Surrogate-model predictions

Compound; Method; Remark; Work of separation [J/m²]
monoclinic TaTe2(20-1) grown on L10 NbIr(101); ML-predicted r2SCAN+rVV10; -; 1.51
paraelectric BaAl2O4(0001) grown on cubic SrO(100); ML-predicted r2SCAN+rVV10; -; 1.53
hexagonal Ru(0001) grown on A15 Nb3Au(111); ML-predicted r2SCAN+rVV10; -; 5.29
fluorite-type PrH2(110) grown on orthorhombic AlInN2(010) [wurtzite (10-10)]; ML-predicted r2SCAN+rVV10; this method failed a lab check: work of separation; 2.2
orthorhombic Ir2Si(010) grown on fergusonite GdNbO4(010); ML-predicted r2SCAN+rVV10; this method failed a lab check: work of separation; 1.11
cubic Ti2C(100) grown on hexagonal NbAu2(11-20); ML-predicted r2SCAN+rVV10; -; 3.39
orthorhombic Sr2SnS4(100) grown on tetragonal Rb2HgO2(101); ML-predicted r2SCAN+rVV10; -; 0.75
MAX-phase Ti2GaN(0001) grown on trigonal SrZn2P2(0001); ML-predicted r2SCAN+rVV10; this method failed a lab check: work of separation; 2.78